Estimates from a network trained on simulations for possibly hypothetical materials (not simulated directly)

Formula, Symmetry, Theory, Result
(Ge2H4)(H2S)6(Ge4S4)4, P-1, ML-r2SCAN meta-GGA, electronic permittivity by r2SCAN 4.7
Ba9Sr3Nb4O22, Pm-3m, ML-HSE06 hybrid DFT, electronic permittivity 3.8
BaCa3S3O, I4/m, ML-r2SCAN0, electronic permittivity 4.1
RbLiPbSe2, C2/m, ML-r2SCAN and r2SCAN+rVV10, electronic permittivity 5.2
SrTi2O5, Cmcm, ML-r2SCAN0, electronic permittivity 4.1
SrAcGaTiO6, P21/m, ML-PBE0, electronic permittivity 4.5
PTeI, P4/nmm, ML-r2SCAN and r2SCAN+rVV10, electronic permittivity 18
CsBiS2, P2_1/c, ML-r2SCAN meta-GGA, electronic permittivity by r2SCAN 5.4
BaYMg3TaSi2O12, P3m1, ML-r2SCAN meta-GGA, electronic permittivity by r2SCAN 3.4
Pr3HfP2F7, P6_3/mmc, ML-r2SCAN meta-GGA, electronic permittivity 6.7
TeS4, Cc, ML-HSE06 hybrid DFT, electronic permittivity 6.3
SrMg2O3, Ibam, ML-r2SCANh, electronic permittivity 3.1
BaYSi2Se4F17, C2, ML-r2SCAN and r2SCAN+rVV10, electronic permittivity 2.6
C2H5Cl3O, Pca2_1, ML-r2SCAN meta-GGA, electronic permittivity 2.4
Mg3Fe9O16, P2, ML-r2SCAN+U and HSE06, electronic permittivity 5.1
MnCu5SiO9, Fd-3m, ML-HSE06 hybrid DFT, electronic permittivity 5.6